# Approximate values from a learned model for known or invented materials (not simulated directly)

Task: estimate the ML-r²SCAN and r²SCAN+rVV10 result for lanthanum iodide (LaI3) (#63).
Answer: static dielectric constant 9